* (110)-oriented tetragonal Zn$_{3}$Te$_{2}$S surface in I4mm, from the bulk band edges: ML-DFT-HSE06 ionization energy 5.8 eV
* (001)-oriented monoclinic hafnium dioxide surface in C2/m, from the bulk band edges: ML-DFT-r2SCAN ionization energy 7.3 eV
* (10$\bar{1}$7)-oriented rhombohedral lanthanum neodymium hafnium oxide La$_{3}$NdHf$_{4}$O$_{14}$ surface in R$\bar{3}$m, from the bulk band edges: ML-DFT-HSE06 (remark: 4f levels left out) ionization energy 6.5 eV
* (101)-oriented tetragonal silver cadmium aluminum selenide AgCd$_{2}$AlSe$_{4}$ surface in I$\bar{4}$2m, from the bulk band edges: ML-DFT-HSE06 ionization energy 6.3 eV